Predictions of a model fitted to DFT for real and hypothetical materials (not simulated directly)

Crystal & Space group & Functional & Predicted VBM–CBM gap [eV] \\
\hline
TcBN & P-3m1, #164 & ML-HSE06 & 0.00 \\
KRa2Ni2F9 & R3m & ML-HSE06 & 6.43 \\
Mg$_{2}$YScTe$_{5}$ & Cmc2$_{1}$, #36 & ML-HSE06 & 1.65 \\
NiRu$_{2}$IrAl$_{4}$ & R-3m, #166 & ML-HSE06 & 0.00 \\